Machine-learning estimates, not calculations

HfO2, interstitial Al atom [-1], monoclinic by estimated r2SCAN -> diffusion barrier 2.15 eV
4H-SiC, nearest-neighbour configuration of an extra Ni atom between lattice sites and one Sc atom in place of a host Si atom by estimated HSE06 (remark: shallow levels aren't counted) -> +1/0 transition level relative to the CBM (downward) 2.45 eV
θ-Al2O3, nearest-neighbor pair of an aluminum vacancy and beryllium on the aluminum site by ML-predicted HSE06 (remark: shallow levels aren't counted) -> (-3/-4) level measured from the valence band maximum 3.14 eV